# Approximate values from a learned model for possibly hypothetical materials (not calculations)

ML-r2SCAN+rVV10 with HSE06 band edges run on Mo(100) on top of GeAsSe(001) (remark: this method failed a lab check) finished: Schottky barrier to the conduction band = 1.3 eV
ML-r2SCAN meta-GGA run on Mg₅PdAu₄ (P4/mmm) finished: compression modulus = 94 GPa
ML-HSE06 hybrid DFT run on ZnSiO₃ (C2/c), vanadium dopant on a silicon site (remark: further charges may be stable) finished: (0/−1) thermodynamic transition level above the valence band edge = 4.1 eV
ML-r2SCAN meta-GGA run on Ca₈Ag₂Sn (C2/m) finished: plasma frequency = 2.3 eV